Properties predicted by machine learning for possibly hypothetical materials

Calculations on NaLiB2C2 (space group #187) with ML-r2SCAN meta-GGA yield a shear modulus of 127 GPa.

With ML-r2SCAN meta-GGA, we obtain for Ca3LaZr4Al10Ge4 (space group #160) a shear modulus of 65 GPa.

Calculations on SmCo12B6 (space group #166) with ML-r2SCAN meta-GGA yield a shear modulus of 123 GPa.

Calculations on HfTi2Sn6 (space group #21) with ML-r2SCAN meta-GGA yield a shear modulus of 64 GPa.

Calculations on Rb2Sc2SnHgTe6S (space group #2) with ML-r2SCAN+rVV10 yield a shear modulus of 12 GPa.

With ML-r2SCAN meta-GGA, we obtain for Mn4Ta2O9 (space group P-3c1) a shear modulus of 55 GPa.

Calculations on ScAs3Te6 (space group #25) with ML-r2SCAN+rVV10 yield a shear modulus of 17 GPa.

Calculations on Sc2Mo3O12 (space group Pbcn) with ML-r2SCAN+U yield a shear modulus of 24 GPa.